{"formula": "Pt₈Te₇(112̄0) surface", "sg": "R3m, No. 160", "xc": "ML-r²SCAN", "E_ad of C using r²SCAN [eV]": 3.56}
{"formula": "CaFe", "sg": "R-3m", "case": "(0001) surface", "xc": "ML-RPBE", "C adsorption energy (RPBE) [eV]": 2.94}
{"formula": "ZnSnAs₂(110) surface", "sg": "I4̄2d, No. 122", "xc": "ML-RPBE", "S adsorption energy (RPBE) [eV]": 0.17}
{"formula": "HfSi(110) surface", "sg": "I4₁/amd, No. 141", "xc": "an ML model of the study of adsorption in HSE06+D4 (starting from r2SCAN's structures)", "oxygen adsorption energy E_ads at the HSE06-D4 level [eV]": -1.55}
{"formula": "ZrSiO4", "sg": "I41/a", "case": "(001) surface", "xc": "ML-RPBE", "H adsorption energy (RPBE) [eV]": 1.10}
{"formula": "CuCd₄S₅(0001) surface", "sg": "P3m1, No. 156", "xc": "ML-RPBE", "H adsorption energy (RPBE) [eV]": -0.30}
{"formula": "Ti₄NiRu₃(112) surface", "sg": "Pmmm, No. 47", "xc": "ML-r²SCAN", "E_ad of O using r²SCAN [eV]": -2.60}
{"formula": "Ba₃Ca₃Mo₂O₈(211) surface", "sg": "Pm3̄n, No. 223", "xc": "ML-r²SCAN", "E_ad of N using r²SCAN [eV]": -1.56}
{"formula": "CdZnSbAs", "sg": "R-3", "case": "(21-31) surface", "xc": "ML-BEEF-vdW, on RPBE's structures", "adsorption energy ΔE_ads of CO calculated with the BEEF-vdW functional [eV]": -0.21}
{"formula": "NbReN", "sg": "Pnma", "case": "(210) surface", "xc": "ML-r²SCAN", "E_ad of F using r²SCAN [eV]": -1.79}
{"formula": "FeRuPtRh₉(221) surface", "sg": "P4/mmm, No. 123", "xc": "an ML model of the study of adsorption in HSE06 (starting from r2SCAN's structures)", "CO adsorption energy (HSE06) [eV]": -2.23}
{"formula": "Li₃Pd₂H₄(001) surface", "sg": "I4/mmm, No. 139", "xc": "ML-RPBE", "S adsorption energy (RPBE) [eV]": -1.09}
{"formula": "SrCuIn₆(212) surface", "sg": "P4/mmm, No. 123", "xc": "ML-RPBE", "O adsorption energy (RPBE) [eV]": -0.11}
{"formula": "Sc2NbC2", "sg": "C2/c", "case": "(10-1) surface", "xc": "ML-RPBE", "O adsorption energy (RPBE) [eV]": -2.98}
{"formula": "AuPN2", "sg": "P63mc", "case": "(10-10) surface", "xc": "an ML model of the study of adsorption in HSE06 (starting from r2SCAN's structures)", "HSE06 ΔE_ads(S) [eV]": -0.01}
{"formula": "La₅NiSn₂(101) surface", "sg": "Pbam, No. 55", "xc": "an ML model of the study of adsorption in HSE06 (starting from r2SCAN's structures)", "HSE06 ΔE_ads(H) [eV]": -1.06}